La0.5Bi0.5Sc0.25Lu0.75O3/K0.5Na0.5Ta0.25Nb0.75O3 on PbSnO3(001) by an ML model of a dielectric-dependent hybrid + SOC (remark: this method failed a lab check) → valence band step from the second layer to the first layer 0.67 eV
Re₃Y/a-HfO₂ gate stack, with 7 O/nm² at the interface by ML-r²SCAN (remark: a learned potential made the glass; this method failed a lab check) → effective work function of the metal on the dielectric 3.70 eV
Ce₂Mn₃CoB₁₂ in Pmm2, #25 by ML-r²SCAN → estimated energy band gap 0.00 eV
F-43m ZnS(110) on P-3m1 La2O3(0001) by ML-r2SCAN+rVV10 (remark: this method failed a lab check) → work of separation per unit area 0.98 J m-2
Nb(110) bonded to PtSi(111) by ML-r2SCAN+rVV10 (remark: this method failed a lab check) → interface separation energy 3.96 J m-2
Ca2Ti4CoAs2O15 in C2/m by ML-r2SCAN+U (remark: without LO-TO splitting) → highest Γ-point phonon frequency 819 cm-1
La₃Ga₃Sb₂O₁₂ in Ia3̄d, #230 by ML-r²SCAN → average electron effective mass 1.44 mₑ
film of monoclinic Cu₂GeS₃(010) on chalcopyrite CaGeN₂(001), coincidence cell 2 by ML-r2SCAN+rVV10 with HSE06 band edges → valence band step from the substrate to the film 1.08 eV